Q: What does ML-r2SCAN+rVV10 give for Fm-3m protactinium nitride (100) on Fm-3m vanadium nitride (100) (remark: this method failed a lab check)?
A: The work of separation is 2.62 J/m².

Task: estimate the ML-r2SCAN+rVV10 result for Fm-3m rubidium fluoride (100) on I-4 CZTSe(100) (remark: this method failed a lab check).
Answer: work of separation 0.12 J/m²

Task: estimate the ML-r2SCAN+rVV10 result for I-42d silver indium selenide (101) on P-3m1 CaCd2Sb2(01-11), fit 2 (remark: this method failed a lab check).
Answer: work of separation 0.59 J/m²

Task: estimate the ML-r2SCAN+rVV10 result for Pm-3m rubidium germanium iodide (110) on Pm-3m strontium titanate (110), fit 2 (remark: this method failed a lab check).
Answer: work of separation 0.41 J/m²